Calculated results with some random noise added

Compound & Space group & System & Functional & Result \\
\hline
4H-CSi & No. 186 & vacancy-vacancy pair ($\mathrm{V_{C}}$–$\mathrm{V_{C}}$) & approximate HSE06 & complex binding energy ($\mathrm{V_{C}}^{0}$ + $\mathrm{V_{C}}^{+1}$ → ($\mathrm{V_{C}}$-$\mathrm{V_{C}}$)$^{+1}$, energy cost of separating the pair) 1.8 eV \\
HfO2 & Pca21 & N on O's site next to Sc on Hf's site & approximate HSE06 & complex binding energy (neutral pair from neutral constituents, energy cost of separating the pair) 1.54 eV \\